Estimates, from a fitted model

# ML-estimated heat of formation [eV/atom]; ML-estimated highest phonon frequency [cm⁻¹]; ML-estimated volume per atom [Å³]; ML-estimated Young's modulus [GPa]
TlCl3 is -0.82 330 28.7 16.0
La3Ag is -0.16 123 32.9 34.7
SrC4Br2Cl4 is -0.71 1341 23.4 15.9
La3Ge2Br13 is -1.75 192 30.9 30.5
Mn3MoN2O14 is -1.32 1471 13.86 57
Ce2Sm2O2 is -2.22 301 22.1 95
SC4 is 0.27 1950 13.01 47.0
orthorhombic Sb3HO7 (Cmmm, no. 65) is -1.45 1598 11.83 153
Al2GeS5 is -1.02 507 21.4 64
Ru0.97Ir0.03O2 is -1.07 723 10.41 275
SbAu2 is -0.02 151 20.0 70
Zr2ZnF10 is -3.70 655 13.83 92
PrCd12 is -0.14 162 22.3 73
YbYO2 is -3.27 434 14.34 184
Cd6Ni9P10 is -0.37 367 14.85 120
AlH2 is 0.00 1917 11.37 38.3
Ga3Mn is -0.17 272 15.69 139
Mo3Mg is 0.06 345 16.22 222
FeCl3H12O6 is -1.05 3187 10.86 26.5
Mg2Se3PtO10 is -1.46 841 13.27 75
SBr2 is -0.16 404 31.0 14.5
Pr2GeIn2O8 is -2.67 764 13.67 140
DySb3 is -0.64 157 26.9 70
Mn2Cr is -0.08 310 12.20 211
orthorhombic RbIBr2 (Pnma, no. 62) is -1.12 193 37.5 12.5
Sr2NiSeO6 is -2.12 780 11.95 124
Tb3BO6 is -3.66 1092 12.91 172
Rb3Y2As5S12 is -0.97 396 26.3 31.8
triclinic Nb3Bi11O24 (P1, no. 1) is -1.70 808 14.94 102
AsPt is -0.43 222 17.02 97
Mo3H2O7 is -1.74 1771 10.02 170
Ho3GaS6 is -1.99 370 22.3 86